Estimates, from a fitted model

Columns: ML-estimated enthalpy of formation [eV per atom]; ML-estimated Debye temperature [K]
Al$_2$W$_3$O$_{12}$ = -2.52 369
CoP$_4$ = -0.41 628
K$_4$Ca$_3$Si$_5$F$_{30}$ = -3.62 331
Cu3HSe2 = -0.15 205
orthorhombic K$_5$BO$_4$ (Pmmn) = -1.94 298
Ag$_{0.46}$Cu$_{0.46}$Co$_{2.07}$S$_4$ = -0.46 338
Br5Mo = -0.57 126
Sn$_3$Ir = -0.30 252
NaBaF3 = -3.71 352
KSrAsO$_4$ = -2.42 362
SiPb$_2$Se$_5$ = -0.47 151
P$_{2.9322}$As$_{0.0598}$S$_4$ = -0.24 217
Sc2Ta = -0.03 266
hexagonal Y$_7$Pd$_3$ (P6$_3$mc) = -0.62 200
KGdO$_2$ = -3.00 375
BaO3Pt = -1.79 259
Nb$_5$Al$_3$ = -0.30 416
Al$_2$(SO$_4$)$_3$(H$_2$O)$_9$ = -1.50 437
Zr$_{0.34}$Ti$_{2.66}$O$_6$ = -3.31 658
CsV$_2$FeS$_7$ = -0.92 211
hexagonal Al$_2$O (P6$_3$/mmc) = -1.67 628
N$_3$AlH$_6$ = -0.51 512
ZrRh$_2$ = -0.68 330
Co$_2$VIn = -0.08 381